Values estimated by a neural network for known or invented materials (not simulated directly).

La2Zn3Ga3SiPd3 (space group No. 51) by ML-DFT (r2SCAN) → interband ε2 averaged over 800–2500 nm 36.2
SrNi4O8 (strontium nickel oxide) (space group No. 166) by ML-PBEsol+U → electronic polarizability αe 27.0 Å³ per formula unit
Ga3O5B (space group No. 55) by ML-r²SCAN+U → band gap pressure coefficient 18 meV/GPa
Ni3K2TeO8 (space group No. 14) by ML-DFT (r2SCAN) → phonon free energy at 298 K 39 meV atom⁻¹
P63cm YInO3(11-20) on Fm-3m MnS(100) by ML-r²SCAN+rVV10 → interfacial dipole -0.79 eV
MgScMoO4 (magnesium scandium molybdenum oxide) (space group No. 74) by ML-r²SCAN+U → stiffness matrix element C11 247 GPa
Pd18CuCo2Zr10Mg5 (space group No. 71) by ML-DFT (r2SCAN) → energy of the lowest non-ferromagnetic order relative to the ferromagnetic state -4 meV per magnetic atom
ordered Cd0.5Zn0.5Te (space group No. 122), Sb_Te by ML-r²SCAN+rVV10, against HSE06's band edges → trap depth of the deepest defect level, relative to the nearest band edge 0.50 eV
LiSr4CuO10C2 (space group No. 10) by ML-DFT (r2SCAN) → phonon free energy at 200 K 65.1 meV atom⁻¹
Hf5TiC6 (hafnium titanium carbide) (space group No. 12) by ML-DFT-PBEsol → modulus of elasticity 465 GPa
Ga2SeO4 (space group No. 62) by ML-DFT (r2SCAN) → predicted Eg^dir (with SOC) 3.39 eV
ScCeNaKSe4 (space group No. 2) by ML-hybrid DFT (HSE06) → predicted smallest direct gap 2.61 eV
NdIr4 (space group I4/m) by ML-DFT (r2SCAN) → modulus of elasticity 228 GPa
KPb2Cl5 (space group P21/c) by ML-r²SCAN+rVV10 shifted to the HSE06 gap → direct absorption coefficient at 589 nm 0.0 per μm
K2CaCeTe4 (potassium calcium cerium telluride) (space group No. 10) by ML-r²SCAN+rVV10 → valence-band separation Ev1 − Ev2 0.029 eV
GdAsTeO6 (space group No. 163), temp. 300 K by ML-r²SCAN+U → percent of heat-carrying phonon scattering due to four-phonon processes 4.14